Formula	Space group	Functional	Heat of formation [eV per atom]
Ba$_3$ZnSi$_2$Sb$_{12}$	C2	ML-DFT (r2SCAN)	-0.4
La$_6$AuAl$_2$	P$\bar{6}$2m	ML-DFT (r2SCAN)	-0.4
CrFe3Sb4	P-3m1	ML-DFT (r2SCAN)	0.1
Li$_2$VHgF$_{10}$	Fdd2	ML-r2SCAN+U	-2.4
RbAg$_4$SbPt$_3$S$_8$	P2$_1$	ML-r2SCAN+rVV10	-0.4
Sc$_3$N$_2$	P3	ML-DFT (r2SCAN)	-1.8
AuZn$_7$Ge$_8$As$_{12}$Sn$_4$	P1	ML-DFT (r2SCAN)	-0.1
HfMn6In2Sn4	P6/mmm	ML-DFT (r2SCAN)	-0.1